Surrogate-model predictions

cubic ZrB12(111) on B1 KF(100) by estimated r²SCAN+rVV10 (remark: this method failed a lab check: work of separation) -> ideal work of separation (W_sep) 0.37 J m-2
hexagonal K3Sb(10-10) on 6H SiC(0001)B by estimated r²SCAN+rVV10 -> ideal work of separation (W_sep) 1.96 J m-2
cubic PtAl(100) on tetragonal Ta4N5(001) by estimated r²SCAN+rVV10 -> ideal work of separation (W_sep) 2.13 J m-2
hexagonal HfB2(11-20) on rhombohedral Pt3Te4(0001) by estimated r²SCAN+rVV10 -> ideal work of separation (W_sep) 1.55 J m-2
hexagonal Nb3S4(10-10) on orthorhombic Ca3SiO(001) by estimated r²SCAN+rVV10 (remark: this method failed a lab check: work of separation) -> ideal work of separation (W_sep) 1.44 J m-2
orthorhombic La3TaO7(110) on rhombohedral RbLuO2(10-14) by estimated r²SCAN+rVV10 -> ideal work of separation (W_sep) 1.03 J m-2
SiO2(110) [I-42d] on cubic BaF2(111) by estimated r²SCAN+rVV10 -> ideal work of separation (W_sep) 1.5 J m-2
hexagonal HfB2(11-20) on face-centered cubic Au(100) by estimated r²SCAN+rVV10 -> ideal work of separation (W_sep) 3.29 J m-2